- Br in Ag at 600 K: ML-DFT-r2SCAN free energy of solute segregation to grain boundaries -0.53 eV
- solid solution of antimony in silver at a temperature of 650 K: ML-DFT-r2SCAN free energy of solute segregation to grain boundaries -0.16 eV
- solid solution of manganese in platinum at a temperature of 500 K: ML-DFT-r2SCAN free energy of solute segregation to grain boundaries 0.09 eV
- solid solution of boron in rhodium at a temperature of 400 K: ML-DFT-r2SCAN free energy of solute segregation to grain boundaries -1.22 eV
- solid solution of mercury in silver at a temperature of 400 K: ML-DFT-r2SCAN free energy of solute segregation to grain boundaries -0.15 eV
- Cd in Al at 700 K: ML-DFT-r2SCAN free energy of solute segregation to grain boundaries -0.37 eV
- K in Ni at 900 K: ML-DFT-r2SCAN free energy of solute segregation to grain boundaries -1.96 eV
- solid solution of zinc in aluminum at a temperature of 700 K: ML-DFT-r2SCAN free energy of solute segregation to grain boundaries -0.16 eV
- solid solution of hafnium in copper at a temperature of 850 K: ML-DFT-r2SCAN free energy of solute segregation to grain boundaries -0.82 eV
- Zr in Ag at 400 K: ML-DFT-r2SCAN free energy of solute segregation to grain boundaries -0.19 eV
- solid solution of sulfur in nickel at a temperature of 900 K: ML-DFT-r2SCAN free energy of solute segregation to grain boundaries -1.19 eV
- solid solution of germanium in copper at a temperature of 800 K: ML-DFT-r2SCAN free energy of solute segregation to grain boundaries -0.38 eV
- solid solution of platinum in cobalt at a temperature of 700 K: ML-DFT-r2SCAN free energy of solute segregation to grain boundaries -0.30 eV
- solid solution of beryllium in molybdenum at a temperature of 550 K: ML-DFT-r2SCAN free energy of solute segregation to grain boundaries -1.36 eV
- solid solution of zirconium in aluminum at a temperature of 650 K: ML-DFT-r2SCAN free energy of solute segregation to grain boundaries -0.43 eV
- solid solution of sulfur in tantalum at a temperature of 650 K: ML-DFT-r2SCAN free energy of solute segregation to grain boundaries -2.33 eV
- Ba in W at 800 K: ML-DFT-r2SCAN free energy of solute segregation to grain boundaries -3.06 eV
- solid solution of calcium in copper at a temperature of 650 K: ML-DFT-r2SCAN free energy of solute segregation to grain boundaries -1.36 eV
- Br in Mo at 450 K: ML-DFT-r2SCAN free energy of solute segregation to grain boundaries -1.80 eV
- solid solution of tungsten in tantalum at a temperature of 900 K: ML-DFT-r2SCAN free energy of solute segregation to grain boundaries -0.12 eV
- solid solution of titanium in ruthenium at a temperature of 450 K: ML-DFT-r2SCAN free energy of solute segregation to grain boundaries -0.28 eV
- solid solution of zinc in silver at a temperature of 600 K: ML-DFT-r2SCAN free energy of solute segregation to grain boundaries -0.14 eV
- solid solution of tin in molybdenum at a temperature of 650 K: ML-DFT-r2SCAN free energy of solute segregation to grain boundaries -0.92 eV
- solid solution of thallium in copper at a temperature of 700 K: ML-DFT-r2SCAN free energy of solute segregation to grain boundaries -0.73 eV